Estimated by a model fitted to DFT

* HfZrO4 [Pc], Sb on Hf's site next to interstitial Be, an ordered alloy: ML-estimated HSE E_bind (positive means attraction) for neutral pair from neutral constituents 1 eV
* monoclinic ZrO2 [P21/c], Ca on Zr's site next to interstitial Li: ML-estimated HSE E_bind (positive means attraction) for (Ca_Zr-Li_i)′ formed from Ca_Zr′′ + Li_i^• 0.68 eV
* hexagonal GaN, pair made of Mg at the Ga position and interstitial H: ML-predicted HSE E_bind (positive means attraction) for Fermi energy at mid-gap 1.12 eV
* hexagonal BN, pair made of F at the N position and interstitial Cl: ML-HSE E_bind (positive means attraction) for Fermi energy at mid-gap 3.63 eV
* sinoite (Si2N2O), pair made of B at the Si position and Ti at the Si position: surrogate HSE E_bind (positive means attraction) for Fermi energy at the conduction band edge -0.89 eV
* beta-Ga2O3 [No. 12], pair made of Na at the Ga position and a Ga vacancy defect: ML-HSE E_bind (positive means attraction) for neutral pair from neutral constituents 2.35 eV
* monoclinic HfO2, pair made of Ba at the Hf position and interstitial N: estimated HSE E_bind (positive means attraction) for (Ba_Hf-N_i)^× formed from Ba_Hf′′ + N_i^•• 1.86 eV
* tetragonal SrTiO3 [No. 140], pair made of Zr at the Sr position and a Sr vacancy defect: surrogate HSE E_bind (positive means attraction) for (Zr_Sr-Vac_Sr)^× formed from Zr_Sr^•• + Vac_Sr′′ 0.2 eV
* alpha-quartz SiO2 [P3221], Al on Si's site next to interstitial H: ML-predicted HSE E_bind (positive means attraction) for (Al_Si-H_i)^• formed from Al_Si^× + H_i^• 0.51 eV
* 4H-SiC, pair made of W at the C position and interstitial F: ML-predicted HSE E_bind (positive means attraction) for Fermi energy at the valence band edge 0.03 eV
* InGaZnO4 [No. 10], pair made of Sc at the Ga position and Sn at the In position, atomically ordered alloy: estimated HSE E_bind (positive means attraction) for (Sc_Ga-Sn_In)^• formed from Sc_Ga^× + Sn_In^• 0.02 eV
* rutile SnO2 [P42/mnm], Ca on Sn's site next to Cu on Sn's site: surrogate HSE E_bind (positive means attraction) for (Ca_Sn-Cu_Sn)^• formed from Ca_Sn^× + Cu_Sn^• 1.44 eV